ML estimates for possibly hypothetical materials.

When amorphous Hf66S34 oxide is calculated with ML-r²SCAN+rVV10 (remark: a learned potential made the glass), the density ρ is 6.59 g/cm^3.